Estimated by a model fitted to DFT

Crystal & Method & Remark & Work of separation (WoS) [J m-2] \\
\hline
P6$_{3}$/mmc Zr$_{2}$InN (0001)/Pnma SrNbO$_{3}$ (010) stack & ML-estimated r2SCAN+rVV10 & - & 2.8 \\
C2/c ZrMo2O8(20-1) on P21/m PbTi3O7(001) & ML-estimated r2SCAN+rVV10 & - & 1.3 \\
Pnma NiSi (011)/P$\bar{6}$2m Pd$_{2}$Si (10$\bar{1}$0) stack & ML-estimated r2SCAN+rVV10 & - & 2.9 \\
R$\bar{3}$m BaGeF$_{6}$ (01$\bar{1}$2)/Fm$\bar{3}$m TbN (100) stack & ML-estimated r2SCAN+rVV10 & - & 0.9 \\
Pna2$_{1}$ CdP$_{2}$ (100)/Pnma GeSe (001) stack & ML-estimated r2SCAN+rVV10 & - & 0.5 \\
Pnma Ir$_{2}$Si (001)/Fm$\bar{3}$m CoSi$_{2}$ (111) stack & ML-estimated r2SCAN+rVV10 & - & 3.5 \\
Fm$\bar{3}$m PaN (111)/Im$\bar{3}$m W (110) stack & ML-estimated r2SCAN+rVV10 & - & 4.4 \\
I4/mmm ZrH2(112) on P-43m Cu3TaTe4(110) & ML-estimated r2SCAN+rVV10 & this method failed a lab check: work of separation & 1.2 \\